Compound, Method, Remark, Formation energy [eV/atom]
amorphous Fe49Si32Hf19, ML-r2SCAN, a learned potential made the glass, -0.25